Estimates for ideal, clean interfaces

compound; theory; remark; result
PtTe(0001)/LaB6(111); ML-predicted r2SCAN+rVV10; -; work per unit area to separate the interface into two free surfaces 0.75 J/m²
Sr(001) deposited on polar orthorhombic hafnia-structured HfO2(110); ML-predicted r2SCAN+rVV10; this method failed a lab check: a work of adhesion's change between two substrates; reversible work per unit area to separate the interface into two free surfaces 1.14 J/m²
R-3m NaRhO2(0001) on Pm-3m K3OI(100); ML-predicted r2SCAN+rVV10; -; work per unit area to separate the interface into two free surfaces 1.05 J/m²
Ir3Si4(100)/Fe3Si(100); ML-predicted r2SCAN+rVV10; -; work per unit area to separate the interface into two free surfaces 4.44 J/m²
PtSe2(0001)/TiSb2(101); ML-predicted r2SCAN+rVV10; -; work per unit area to separate the interface into two free surfaces 0.72 J/m²
P4/mbm YB4(100) on I4/mcm Hf2Si(211); ML-predicted r2SCAN+rVV10; -; work per unit area to separate the interface into two free surfaces 2.86 J/m²
Sb(0001) on MgO(110) (rock salt structure); ML-predicted r2SCAN+rVV10; this method failed a lab check: a work of adhesion's change between two substrates; reversible work per unit area to separate the interface into two free surfaces 0.54 J/m²
Zr2Se(010)/YOF(01-12); ML-predicted r2SCAN+rVV10; this method failed a lab check: work of separation; work per unit area to separate the interface into two free surfaces 1.54 J/m²
Ni3Se2(01-12)/TbAs(100); ML-predicted r2SCAN+rVV10; -; work per unit area to separate the interface into two free surfaces 0.78 J/m²
HoTl(100)/Ti2O3(01-12); ML-predicted r2SCAN+rVV10; -; work per unit area to separate the interface into two free surfaces 2.8 J/m²
tetragonal YSi2(001)/Ti3B4(001); ML-predicted r2SCAN+rVV10; -; work per unit area to separate the interface into two free surfaces 3.14 J/m²
P6422 TaSi2(10-11) on Pbcn W2C(010); ML-predicted r2SCAN+rVV10; -; work per unit area to separate the interface into two free surfaces 4.5 J/m²